# Neural-network predictions for known or invented materials (not first-principles results)

At the ML-r2SCAN level, amorphous indium-zinc-sulfur (72 at.% In, 5 at.% Zn and 23 at.% S) (remark: a learned potential made the glass) shows a static dielectric constant of 27.3.

According to ML-r2SCAN, amorphous Si65Bi18Hf17 oxide (remark: a learned potential made the glass) has a static dielectric constant of 7.7.

According to ML-r2SCAN, amorphous Si/Sr-doped Al2O3 (17 cation % Si and 6 cation % Sr) (remark: a learned potential made the glass) has a static dielectric constant of 7.9.

At the ML-r2SCAN level, a-Hf25.7Sr8.7Ti1.8O63.8 (remark: a learned potential made the glass) shows a static dielectric constant of 17.1.

According to ML-r2SCAN, amorphous La65Ta35 oxide (remark: a learned potential made the glass) has a static dielectric constant of 22.7.

According to ML-r2SCAN, a-Bi25.6Pb8.9Ti6.1O59.4 (remark: a learned potential made the glass) has a static dielectric constant of 24.5.

At the ML-r2SCAN level, a-Zn29.3Si6.6W5.4O58.7 (remark: a learned potential made the glass) shows a static dielectric constant of 11.5.

According to ML-r2SCAN, amorphous Ti75Si15W10 oxide (remark: a learned potential made the glass) has a static dielectric constant of 20.1.

According to ML-r2SCAN, a-Y27.9Ta7.2Sr2.6O62.3 (remark: a learned potential made the glass) has a static dielectric constant of 18.9.

At the ML-r2SCAN level, amorphous Sr73Al19W8 oxide (remark: a learned potential made the glass) shows a static dielectric constant of 12.8.

According to ML-r2SCAN, a-B18.8Y14.1Mg5.6Li4.3O57.2 (remark: a learned potential made the glass) has a static dielectric constant of 10.4.

At the ML-r2SCAN level, a-Zr20.5Al15.4O64.1 (remark: a learned potential made the glass) shows a static dielectric constant of 17.4.

At the ML-r2SCAN level, a-Bi18.6Pb14.9Sn7.9O58.6 (remark: a learned potential made the glass) shows a static dielectric constant of 20.6.

At the ML-r2SCAN level, amorphous In21As12Te67 (remark: a learned potential made the glass) shows a static dielectric constant of 27.2.

At the ML-r2SCAN level, amorphous Ni89P11 oxynitride with 29% N (remark: a learned potential made the glass) shows a static dielectric constant of 13.0.

According to ML-r2SCAN, a-(Ti0.61Si0.29Ge0.1)O2 (remark: a learned potential made the glass) has a static dielectric constant of 13.1.

At the ML-r2SCAN level, a-Si25.1Al8.5B6.9O31.5N27.9 (remark: a learned potential made the glass) shows a static dielectric constant of 6.50.

According to ML-r2SCAN, a-Si22.2Al14.2O59.1N4.4 (remark: a learned potential made the glass) has a static dielectric constant of 5.50.

At the ML-r2SCAN level, a-B25.7La7.8Al6.5Si3.5O35N21.4 (remark: a learned potential made the glass) shows a static dielectric constant of 9.6.

At the ML-r2SCAN level, a-Si20.6Al11.6Zr3.4B1.9O51.3N11.3 (remark: a learned potential made the glass) shows a static dielectric constant of 6.90.

According to ML-r2SCAN, amorphous gallium-arsenic-selenium (35 at.% Ga, 22 at.% As and 43 at.% Se) (remark: a learned potential made the glass) has a static dielectric constant of 12.6.

According to ML-r2SCAN, a-Si20.6Y9.1Zr5.2O65.2 (remark: a learned potential made the glass) has a static dielectric constant of 9.2.

According to ML-r2SCAN, amorphous Sn71Zr15Hf8In6 oxide (remark: a learned potential made the glass) has a static dielectric constant of 16.0.

According to ML-r2SCAN, a-(Nb0.78Ta0.22)2O5 (remark: a learned potential made the glass) has a static dielectric constant of 23.2.

According to ML-r2SCAN, amorphous Si9Se72Te19 (remark: a learned potential made the glass) has a static dielectric constant of 12.2.

At the ML-r2SCAN level, amorphous Ti76Fe24 oxide (remark: a learned potential made the glass) shows a static dielectric constant of 28.2.

At the ML-r2SCAN level, amorphous Mg16As9Se75 (remark: a learned potential made the glass) shows a static dielectric constant of 10.3.

At the ML-r2SCAN level, a-Al18.2Zr13.1Hf5.1O63.6 (remark: a learned potential made the glass) shows a static dielectric constant of 15.6.

At the ML-r2SCAN level, amorphous Al56As28Ge16 oxide (remark: a learned potential made the glass) shows a static dielectric constant of 8.4.

According to ML-r2SCAN, a-In19Sn7Si5.3W3.9O64.8 (remark: a learned potential made the glass) has a static dielectric constant of 13.8.

At the ML-r2SCAN level, amorphous gallium-germanium-tellurium (24 at.% Ga, 40 at.% Ge and 36 at.% Te) (remark: a learned potential made the glass) shows a static dielectric constant of 20.1.

According to ML-r2SCAN, amorphous Hf38Al26Zr20La16 oxynitride with 9% N (remark: a learned potential made the glass) has a static dielectric constant of 19.3.